Estimates, from a fitted model

ML-estimated band gap [electronvolts]:
Cs6Na4Ge6PtSe18 = 1.72
Li4.52Fe0.48TeO6 = 2.98
Ag2PtF4 = 2.44
Mn3IrTe7 = 0.32
GeS0.65Se0.35 = 1.43
KNa2TaSe4 = 2.50
VB6O (Cmce) = 1.71
InPS2Te = 1.89
In2B(AsO4)3 = 4.25
La0.83Y0.17H3 = 2.06
SrAlPSe = 2.45
K3As2H10CO11Cl2 = 5.27
Bi1.99Eu0.01O2S (P-3m1) = 1.57
Nb2Sn2Se7 = 0.79
Ba3Sc2SeO9 = 3.71
PtCo2(PO5)2 = 1.91
LiY(TeO4)2 (P2/c) = 3.79
Zn2NiTeO6 = 3.18
LaSm3S6 = 2.22
K6GaSnAsSe9 = 1.81
Tl2InAlTe4 = 1.05
MgSnTe3 = 0.78
Na3Ho4Hf2Bi3S16 = 1.49
Zn7Pt6O19 = 2.04
HfTl2PbSe2S2 (C2/c) = 1.16
TaCl3O (P-42_1m) = 3.79
ScSCl = 3.19
Sb2Se2.95S0.05 (Pnma) = 1.14
IrS2I = 1.16
Na5Li6(BO2)11 = 6.22
MgAg2GeS4 = 2.73
NaCeIn4S8 = 1.72